# Machine-learning estimates for real and hypothetical materials (not calculations)

crystal & space group & theory & lowest photon energy with direct absorption coefficient α_dir ≥ 10 μm⁻¹ [eV] \\
\hline
Y2FeCrO6 & R-3c, no. 167 & ML-r²SCAN+U shifted to the HSE06 gap & 3.82 \\
AgAuF7 & Pnma & ML-r²SCAN shifted to the HSE06 gap & 2.84 \\
BiI2Cl & C2/m & ML-r²SCAN+rVV10 shifted to the HSE06 gap & 3.39 \\
Ta6In3GeSb2Ir6 & R3, no. 146 & ML-r²SCAN+rVV10 shifted to the HSE06 gap & 1.89 \\